ML-r2SCAN with HSE06's shift predicts that amorphous Si77C15Hf8 oxide (remark: a learned potential made the glass; this method failed a lab check) has a predicted optical gap E_opt from Tauc extrapolation of 6.69 eV.

ML-r2SCAN+rVV10 with HSE06 band edges gives CuAu(101) in contact with Sr-terminated orthorhombic perovskite-structured SrSnO3(010) an n-type SBH of 0.96 eV.

ML-r2SCAN+rVV10 gives ZrSiSe/PtTe2 monolayer an unrelaxed interfacial cleavage energy of 0.32 J m-2.

ML-hybrid DFT (HSE06) predicts that Cu2Sc3As3Se10 (Pnma, orthorhombic) has a ΔHf of -0.89 eV atom⁻¹.

ML-r2SCAN with HSE06 band edges gives Ni2B on InGaP2(001) (remark: this method failed a lab check) an n-type SBH of 0.88 eV.

ML-r2SCAN+rVV10 gives NbBiF10 (P-42m, tetragonal) (remark: without LO-TO splitting) an ω_max(Γ) of 741 cm^-1.

ML-r2SCAN+U predicts that the (210) surface of YSbO4 (Pnma) has a valence band maximum below the vacuum level of 7.11 eV.

ML-DFT (r2SCAN) gives Au7Ag2Cu2Ga4 (P63/m, hexagonal) a shear modulus of 24.3 GPa.

ML-r2SCAN+rVV10 with HSE06 band edges gives the cubic GaSb(110)/triclinic HfZrO4(101) [baddeleyite (-101)] interface a valence band offset ΔEv (positive if lower in HfZrO4) of 3.55 eV.

ML-DFT (r2SCAN) predicts that a (110)-oriented surface of TaTiAlO6 (Pna21, orthorhombic) has a surface energy γ of 1.33 J m-2.

ML-DFT (r2SCAN) predicts that TiCu2Al/4H-SiC(0001) has an interfacial energy of 1.96 J m-2.

ML-r2SCAN+rVV10 gives AgTeS2 (Pmn21, orthorhombic) a ħω_p of 2.65 eV.

ML-DFT (r2SCAN) predicts that Pt2MoGeSi2 (Pmc21, orthorhombic) has a predicted band gap of 0.00 eV.

ML-r2SCAN+rVV10 predicts that Fe(100)/GeS monolayer has an unrelaxed interfacial cleavage energy of 3.58 J m-2.

ML-HSE06+D3 predicts that NaYSe2 (I4/mcm) has a predicted band gap of 2.13 eV.

ML-DFT (r2SCAN) gives PtGe/β-Ga2O3(001) an interfacial energy of 1.39 J m-2.

ML-DFT (r2SCAN) predicts that Ni4Cu2Te3O15 (I-4m2, tetragonal) has a ΔHf of -1.04 eV atom⁻¹.

ML-r2SCAN, from the Fermi surface predicts that LiCa3La3Mg6Zn8Te6 (P4/nmm) has an average unscreened plasma frequency of 3.09 eV.

ML-r2SCAN with HSE06's shift predicts that a-Zr0.79Mg0.21O0.82N0.65 (remark: a learned potential made the glass; this method failed a lab check) has a predicted optical gap E_opt from Tauc extrapolation of 3.16 eV.

ML-HSE06 with spin-orbit coupling where it matters, averaged at 300 K, over all directions gives BaWO4 (barium tungstate) (I41/a, tetragonal) an avg. mh* at the HSE06 level of 4.4 m_e.

ML-HSE06 with spin-orbit coupling where it matters, over all directions predicts that Al2SrTe2SeS (P-3m1, trigonal) has an electron effective mass of 0.35 m_e.

ML-hybrid DFT (HSE06) gives antimony substituting for tin in SnSr2 (Pnma, orthorhombic) (remark: further charges may be stable) a transition level ε(+/0) measured from the VBM of 0.57 eV.

ML-DFT (r2SCAN) predicts that the (010) surface of IrAl3 (Cmcm) has a vacuum work function of 3.99 eV.

ML-r2SCAN+rVV10 predicts that Fr2PCl5 (I4mm) has an electron effective mass of 1.20 m_e.

ML-DFT (r2SCAN) gives Ba2Sr6Ca3 (Immm) a bulk modulus K of 11.6 GPa.

ML-DFT (r2SCAN) predicts that a (41-50)-oriented surface of AlOsRh6Hf6 (R-3, rhombohedral) has a surface energy γ of 2.06 J m-2.

ML-DFT (r2SCAN) gives a neutral O vacancy in MgO2 (Pa-3) (O-rich) a defect formation energy of 1.65 eV.

ML-r2SCAN+rVV10 gives trigonal Sc2C(0001)/cubic C(111) (remark: this method failed a lab check) a work of separation W_sep of 5.62 J m-2.

ML-DFT-PBEsol gives Zr3PAl2N (Fd-3m) a shear modulus of 90 GPa.

ML-DFT (r2SCAN) gives C4H8N2O2S (P-1, triclinic) a bulk modulus K of 12.8 GPa.

an ML model of the study of adsorption in HSE06 (starting from r2SCAN's structures) predicts that a (110)-oriented surface of V5MnN3H (Cm, monoclinic) has an adsorption energy E_ads of N at the HSE06 level of -1.83 eV.

ML-DFT (r2SCAN) predicts that SnTaKS5 (P-1, triclinic) has a ΔHf of -0.98 eV atom⁻¹.